Estimates for ideal, clean interfaces

surrogate r2SCAN+rVV10 gives a Nb(110)/hexagonal MoTe2(0001) junction (remark: this method failed a lab check: work of separation) a work of separation of 1.51 J m⁻².